# Machine-learning estimates for known or invented materials (not calculations)

compound & symmetry & method & remark & result \\
\hline
Sr3DyNiGe2Sb5 & P-1 & ML-DFT-r2SCAN & 4f levels left out & predicted energy gap 0.00 eV \\
Si28.3Zr5O66.7 glass & - & ML-r2SCAN with HSE06's shift & a learned potential made the glass; this method failed a lab check & predicted Tauc optical gap 6.13 eV \\
Ba2YZr3Cu18 & P-6m2 & ML-DFT-r2SCAN & - & predicted energy gap 0.00 eV \\
TbSc2Cu3 & P6/mmm & ML-DFT-r2SCAN & - & shear elastic modulus 30.4 GPa \\